Machine-learning estimates, not calculations

The V_O-N_i pair in monoclinic HfO2 was studied in estimated HSE06, where its pair binding energy at total charge +5 equals -0.52 eV. Substitutional zirconium on the lanthanum sublattice next to a manganese interstitial in hexagonal La2O3 was studied in ML-estimated HSE06, where its binding energy associated with Zr_La(+1) + Mn_i(+4) → Zr_La–Mn_i(+5) equals 0.25 eV.